Estimates for ideal, clean interfaces

Task: estimate the ML-predicted r2SCAN+rVV10 result for Ag(001) in contact with RhSi(110) (FeSi structure) (remark: this method has passed no lab check, and failed one on pairs that react).
Answer: reversible work per unit area to separate the interface into two free surfaces 2.14 J/m2

Task: estimate the ML-predicted r2SCAN+rVV10 result for Cmcm TiSi2(021) on R-3m NaInSe2(10-11) (remark: this method failed a lab check: work of separation).
Answer: work per unit area to separate the interface into two free surfaces 0.9 J/m2

Q: What does ML-predicted r2SCAN+rVV10 give for Fm-3m TaC(100) on Fd-3m SrPd2(100)?
A: The work per unit area to separate the interface into two free surfaces is 2 J/m2.

Q: What does ML-predicted r2SCAN+rVV10 give for a cubic Cu3Au(100)/hexagonal Cd(0001) junction?
A: The work per unit area to separate the interface into two free surfaces is 2.34 J/m2.